tetragonal ScZrNi2Sb2 in I-42d | ML-r2SCAN meta-GGA | unscreened Drude ħω_p: 3.5 eV
monoclinic Ga2TeS in Cm, at 300 K | ML-r²SCAN+rVV10 | cutoff frequency for 50% of the phonon heat transport: 42 1/cm
monoclinic La2Pd2Ge2W in C2/m | ML-r2SCAN meta-GGA | absorptive part of the interband relative permittivity at 0.5 eV: 40
tetragonal La2NiRh7 in P4mm | ML-r2SCAN meta-GGA | absorptive part of the interband relative permittivity at 0.75 eV: 73